Cs3K2RbP2 (P21) by ML-DFT (r2SCAN) -> magnetic moment 0.000 μB per atom
Al3GaCu4Hg4Te9Se3 (P1) by ML-r2SCAN+rVV10 -> magnetic moment 0.000 μB per atom